Machine-learning estimates, not calculations

1. monoclinic HfO2, substitutional Al on the Hf sublattice next to a N atom at an interstitial site: surrogate HSE06 binding energy for Al_Hf(+1) + N_i(+3) → Al_Hf–N_i(+4) 2.31 eV
2. wurtzite BeO, C_Be-V_Be complex: ML-estimated HSE06 binding energy (positive if they attract) (C_Be(-2) + v_Be(-2) → C_Be–v_Be(-4)) -1.16 eV
3. hafnon, HfSiO4, 1NN complex of Cl at an interstitial site with substitutional Hf on the O site: surrogate HSE06 (remark: shallow levels aren't counted) transition level above valence band (+7/+5) 1.01 eV
4. cubic diamond (C), Cr_i interstitial next to a potassium atom at an interstitial site: estimated HSE06 binding energy (positive if they attract) (between neutral defects) 3 eV
5. α-quartz SiO2, Ga on Si's site next to Re on Si's site: ML-predicted HSE06 (remark: shallow levels aren't counted) transition level above valence band (-1/-2) 7.21 eV
6. zinc-blende GaAs, nearest-neighbor pair of magnesium replacing a gallium atom and substitutional calcium on the gallium sublattice: ML-predicted HSE06 neutral complex dissociation energy 0.06 eV
7. wurtzite AlN [P63mc], Sr at a site normally held by Al adjacent to C substituting for Al: ML-predicted HSE06 (remark: shallow levels aren't counted) transition level above valence band (-2/-3) 5.33 eV
8. α-Al2O3, Ni_i defect paired with Y at a site normally held by Al at nearest-neighbour distance: ML-HSE06 neutral complex dissociation energy 0.3 eV
9. β-Ga2O3, complex of silver on the gallium site and oxygen at a gallium site: ML-predicted HSE06 binding energy of the -1 complex 1.57 eV
10. diamond cubic Si, Pd on Si's site next to interstitial Cu: estimated HSE06 binding energy (positive if they attract) (Pd_Si(-1) + Cu_i(+1) → Pd_Si–Cu_i(0)) 0.87 eV
11. Hf0.5Zr0.5O2 in hafnia's polar orthorhombic form, with Hf and Zr in alternate (001) planes, Mg_Zr substitutional defect immediately neighbouring substitutional La on the Zr site: ML-predicted HSE06 energy gain upon La_Zr(-1) + Mg_Zr(+1) → La_Zr–Mg_Zr(0) 1.21 eV
12. ZnTe, Zr_int, q = +1, zinc-blende: ML-estimated r2SCAN rate-limiting migration barrier 1.65 eV